* Ti2SnO4 (space group Cmmm): ML-r2SCAN+U predicted bandgap energy 0.00 eV
* AcMgAgP2 (space group P3m1, No. 156), magnesium vacancy, in the growth regime where the defect forms most readily: ML-r2SCAN with HSE06 band edges (remark: further charges may be stable) formation energy (EF = Eg/2) 1.21 eV
* Ga5Sb3Te3 (space group Pmm2, No. 25): ML-r2SCAN+rVV10 isotropic average of the lattice thermal conductivity tensor at room temperature without isotopic disorder (phonon Boltzmann equation, r2SCAN meta-GGA) 5.9 W m⁻¹ K⁻¹
* SrNb2Si2 (space group I4/mmm, No. 139), (103) facet: ML-RPBE O adsorption energy (RPBE) -2.19 eV